| crystal | theory | remark | interface separation energy [J/m²] |
|---|---|---|---|
| Cr5B3(001) [I4/mcm] on top of La2Si2O7(001) [P2_1/c], coincidence cell 2 | ML-r2SCAN+rVV10 | this method failed a lab check | 1.87 |
| AlNbO4(20-1) [C2/m] on top of MoO3(100) [Pnma] | ML-r2SCAN+rVV10 | this method failed a lab check | 0.36 |
| Ti2AlN(0001) [P6_3/mmc] on top of GaAs(110) [F-43m] | ML-r2SCAN+rVV10 | this method failed a lab check | 3.08 |
| HoRh(110) [Pm-3m] on top of BaTiO3(110) [P4mm] | ML-r2SCAN+rVV10 | this method failed a lab check | 2.10 |
| Ag2BaSnSe4(001) [I222] on top of TiN(100) [Fm-3m] | ML-r2SCAN+rVV10 | this method failed a lab check | 0.69 |
| NbRu(110) [P4/mmm] on top of Ca4As2O(001) [I4/mmm] | ML-r2SCAN+rVV10 | this method failed a lab check | 1.69 |
| SrS(100) [Fm-3m] on top of Ru(10-11) [P6_3/mmc], coincidence cell 4 | ML-r2SCAN+rVV10 | this method failed a lab check | 1.58 |
| TeO3(11-20) [R-3c] on top of CaO(100) [Fm-3m] | ML-r2SCAN+rVV10 | this method failed a lab check | 1.10 |
| Ta2O5(110) [C2/c] on top of BaSnO3(110) [Pm-3m] | ML-r2SCAN+rVV10 | this method failed a lab check | 1.49 |
| PtCoO2(0001) [R-3m] on top of Zn2V2O7(110) [C2/m] | ML-r2SCAN+rVV10 | this method failed a lab check | 2.86 |
| AlP(110) [F-43m] on top of As2Se3(010) [P2_1/c] | ML-r2SCAN+rVV10 | this method failed a lab check | 0.42 |
| LaS(100) [Fm-3m] on top of KBrO3(11-20) [R3m] | ML-r2SCAN+rVV10 | this method failed a lab check | 2.73 |
| Ba3MgNb2O9(11-20) [P-3m1] on top of BaTiO3(11-20) [R3m] | ML-r2SCAN+rVV10 | this method failed a lab check | 2.42 |
| Dy2O3(110) [Ia-3] on top of NiAl(110) [Pm-3m] | ML-r2SCAN+rVV10 | this method failed a lab check | 1.55 |
| PtAl(100) [P2_13] on top of TiAlN2(001) [P4/mmm] [rock salt (100)] | ML-r2SCAN+rVV10 | this method failed a lab check | 2.38 |
| WC(10-11) [P-6m2] on top of SrSiO3(100) [C2/c], coincidence cell 2 | ML-r2SCAN+rVV10 | this method failed a lab check | 1.10 |